Surrogate-model predictions for real and hypothetical materials

We ran ML-r2SCAN on Sc2ZnS4 [Fd-3m] and found that its polaronic hole mass is 1.0 mₑ. When La3ONSe2 [C2/m] is calculated with ML-r2SCAN, the polaronic hole mass is 3.5 mₑ. When AgGaSiO4 [I-4] is calculated with ML-r2SCAN+rVV10 and r2SCAN, the polaronic hole mass is 12 mₑ. We ran ML-r2SCAN+rVV10 and r2SCAN on Sr3SnO [Pnma] and found that its polaronic hole mass is 0.15 mₑ.